Estimates for ideal, clean interfaces

Compound; Functional; Remark; Work of separation [J/m²]
P-42₁c Pd₄Se(100) covered by R-3c Zr₃O(10-11); ML-predicted r²SCAN+rVV10; -; 4.7
Cmcm scandium digermanide (001) covered by I4/m Ti₅Te₄(110); ML-predicted r²SCAN+rVV10; -; 1.4
Cmcm Fe₃Al₂Si₄(010) covered by P4₂/mnm chromium dioxide (110); ML-predicted r²SCAN+rVV10; -; 2.9
P4₁2₁2 Ti₅Si₄(101) covered by P4/mbm Hf₃Si₂(100); ML-predicted r²SCAN+rVV10; -; 3.8
I-42d silver gallium sulfide (101) covered by Cmcm Sr₃Sn₂O₇(100); ML-predicted r²SCAN+rVV10; -; 0.9
I4/m Zr₅Te₄(110) covered by P6₃/mmc AuSn(0001); ML-predicted r²SCAN+rVV10; -; 1.3
gold(001) on a hafnium oxide (101) (tetragonal zirconia structure) substrate; ML-predicted r²SCAN+rVV10; this method failed a lab check: a work of adhesion's change between two substrates; 0.8
P-3m1 CaCd₂P₂(10-11) covered by Pm-3m barium stannate (100); ML-predicted r²SCAN+rVV10; -; 1.6
Fm-3m silver(111) covered by Fd-3m PrMg₂(110); ML-predicted r²SCAN+rVV10; -; 2
P-3m1 SrMg₂As₂(10-11) covered by R-3m cadmium cyanamide (01-12); ML-predicted r²SCAN+rVV10; -; 0.8
P42/mnm Ti2N(210) on Fm-3m Ag(100); ML-predicted r²SCAN+rVV10; -; 2.8
P-4m2 AlGaAs₂(100) [zincblende (110)] covered by P-43m copper tantalum telluride (100); ML-predicted r²SCAN+rVV10; -; 0.5
C2/c bismuth dioxide (111) covered by Pm-3m VTc(110); ML-predicted r²SCAN+rVV10; this method failed a lab check: work of separation; 6.3
Fm-3m LiI(100) on I-42d AgGaS2(101); ML-predicted r²SCAN+rVV10; -; 0.3
Fm-3m Cu(111) on P63/mmc LiNbO2(0001); ML-predicted r²SCAN+rVV10; this method failed a lab check: work of separation; 1.1
Fm-3m cesium fluoride (100) covered by F-43m silicon carbide (100); ML-predicted r²SCAN+rVV10; -; 0.5
Fd-3m ZrW2(110) on Pm-3m RuAl(110); ML-predicted r²SCAN+rVV10; -; 4.8
Fd-3m NdPt₂(111) covered by Pm-3n trivanadium silicide (100); ML-predicted r²SCAN+rVV10; -; 3.7
C2/m gallium oxide (100) covered by Pm-3m ruthenium aluminide (110); ML-predicted r²SCAN+rVV10; this method failed a lab check: work of separation; 1.1
P6₃mc gallium nitride (0001)B covered by I4/mmm molybdenum disilicide (101); ML-predicted r²SCAN+rVV10; this method failed a lab check: work of separation; 2.2
Fm-3m Cu(111) on Fm-3m CaS(100); ML-predicted r²SCAN+rVV10; this method failed a lab check: work of separation; 0.9
Pnma SrNbO3(010) on Pnnm NiSb2(110); ML-predicted r²SCAN+rVV10; -; 1.8
I-42d silica(101) covered by P6₃/mmc Al₅C₃N(0001); ML-predicted r²SCAN+rVV10; -; 1.5
Pm-3m NdCd(110) covered by C2/m Pt₃Si(110); ML-predicted r²SCAN+rVV10; -; 3.4